# Output of a DFT surrogate for real and hypothetical materials

Sc-Rh compound Sc<sub>2</sub>Rh [No. 180] by ML-r2SCAN => resistivity ρ at 300 K 135 micro-ohm cm
Sn3AsS2 [R-3m] by ML-r2SCAN => resistivity ρ at 300 K 45.7 micro-ohm cm
Mn-Co-Ir compound Mn<sub>2</sub>Co<sub>5</sub>Ir<sub>13</sub> [No. 8] by ML-r2SCAN => resistivity ρ at 300 K 44.2 micro-ohm cm
Sr-Ta-Ti-Ga compound Sr<sub>3</sub>TaTi<sub>2</sub>Ga<sub>2</sub> [No. 227] by ML-PBEsol + SOC => resistivity ρ at 300 K 137 micro-ohm cm